Surrogate-model predictions

ML-r²SCAN run on ZnO, Re_i migration, charge state +2 finished: migration barrier = 1.09 eV
ML-predicted HSE06 run on CaF2 in Fm-3m, Nb on Ca's site next to Zn on Ca's site finished: binding energy (energy released on pairing) for Nb_Ca^1+ + Zn_Ca^0 ⇌ (Nb_Ca-Zn_Ca)^1+ = 0.35 eV
ML-estimated HSE06 run on 4H-SiC in No. 186, pair made of tellurium incorporated on the carbon sublattice and a native carbon interstitial (remark: shallow levels aren't counted) finished: charge-state transition level (4+/3+) referenced to the VBM = 0.02 eV
ML-r²SCAN run on bixbyite Sc2O3 in No. 206, Mn_i migration, charge state +1 finished: migration barrier = 1.09 eV
ML-estimated HSE06 run on zinc-blende SiGe in No. 216, pair made of arsenic incorporated on the silicon sublattice and gold incorporated on the silicon sublattice, ordered alloy finished: binding energy (energy released on pairing) for As_Si^1+ + Au_Si^0 ⇌ (As_Si-Au_Si)^1+ = 0.1 eV
ML-predicted HSE06 run on anatase TiO2, pair made of niobium incorporated on the titanium sublattice and sulfur incorporated on the oxygen sublattice finished: binding energy (energy released on pairing) for Nb_Ti^1+ + S_O^4+ ⇌ (Nb_Ti-S_O)^5+ = -0.42 eV
estimated HSE06 run on MgO, pair made of scandium incorporated on the magnesium sublattice and an iron interstitial defect (remark: shallow levels aren't counted) finished: charge-state transition level (1+/0) referenced to the VBM = 6.02 eV
ML-HSE06 run on monoclinic HfO2, pair made of manganese incorporated on the hafnium sublattice and titanium incorporated on the hafnium sublattice finished: binding energy (energy released on pairing) for neutral defects = 0.12 eV
surrogate HSE06 run on rhombohedral TaLiO3 in No. 161, Ag_i migration, charge state 0 finished: migration barrier = 1.23 eV
ML-HSE06 run on zinc-blende GaAs in F-43m, F on As's site next to Zn on Ga's site finished: binding energy (energy released on pairing) for F_As^2+ + Zn_Ga^1- ⇌ (F_As-Zn_Ga)^1+ = 1.11 eV
estimated r²SCAN run on Mo, V_Mo-mediated P_Mo diffusion finished: migration barrier = 1.44 eV
surrogate r²SCAN run on TiN, V_Ti-mediated Ca_Ti diffusion finished: migration barrier = 3.69 eV
ML-HSE06 run on cubic BAs in F-43m, Se on As's site next to Ti on B's site finished: binding energy (energy released on pairing) for Fermi energy at the valence band edge = -0.29 eV
ML-predicted HSE06 run on BN in No. 216, pair made of tantalum incorporated on the boron sublattice and a hydrogen interstitial defect (remark: shallow levels aren't counted) finished: charge-state transition level (3+/1+) referenced to the VBM = 1.8 eV
ML-HSE06 run on β-Si3N4, pair made of germanium incorporated on the silicon sublattice and a vanadium interstitial defect (remark: shallow levels aren't counted) finished: charge-state transition level (2+/1+) referenced to the VBM = 2.13 eV
surrogate HSE06 run on bixbyite In2O3 in Ia-3, Ca on In's site next to interstitial N finished: binding energy (energy released on pairing) for neutral defects = 2.31 eV
surrogate r²SCAN run on bulk 2H-MoS2 in No. 194, interstitial vanadium diffusion, charge state +2 finished: migration barrier = 1.38 eV
estimated HSE06 run on Si2N2O in No. 36, pair made of a beryllium interstitial defect and a cobalt interstitial defect finished: binding energy (energy released on pairing) for Be_i^2+ + Co_i^2+ ⇌ (Be_i-Co_i)^4+ = -2.05 eV
surrogate HSE06 run on zinc-blende AlAs in F-43m, Te on As's site next to interstitial F (remark: shallow levels aren't counted) finished: charge-state transition level (2+/0) referenced to the VBM = 0.14 eV
ML-predicted r²SCAN run on rhombohedral YOF in No. 166, V_Y-mediated Sr_Y diffusion, charge state -4 finished: migration barrier = 2.94 eV
estimated HSE06 run on α-quartz SiO2, pair made of potassium incorporated on the silicon sublattice and zinc incorporated on the silicon sublattice finished: binding energy (energy released on pairing) for K_Si^2- + Zn_Si^2- ⇌ (K_Si-Zn_Si)^4- = -1.25 eV
surrogate HSE06 run on beta-Ga2O3 in No. 12, pair made of calcium incorporated on the gallium sublattice and a manganese interstitial defect (remark: shallow levels aren't counted) finished: acceptor ionization energy (0/1−) = 3.98 eV
estimated HSE06 run on InP, pair made of gallium incorporated on the phosphorus sublattice and a native phosphorus interstitial (remark: shallow levels aren't counted) finished: acceptor ionization energy (0/1−) = 1.08 eV
ML-estimated HSE06 run on zircon (ZrSiO4), pair made of iron incorporated on the zirconium sublattice and a beryllium interstitial defect finished: binding energy (energy released on pairing) for Fermi energy at the valence band edge = -0.48 eV